A fitted model's guesses for materials that may not exist:

β-Al1.25In0.25Ga0.5O3–β-Al0.5In0.25Ga1.25O3 heterointerface on β-Al0.5Ga1.5O3(−201) by an ML model of a dielectric-dependent hybrid with spin–orbit coupling (remark: this method failed a lab check) => band offset VBM(β-Al1.25In0.25Ga0.5O3) − VBM(β-Al0.5In0.25Ga1.25O3) -0.3 eV
amorphous gallium yttrium oxide (Ga0.69Y0.31O1.5) by ML-r²SCAN+rVV10 (remark: a learned potential made the glass) => dens. 5.2 g/cm³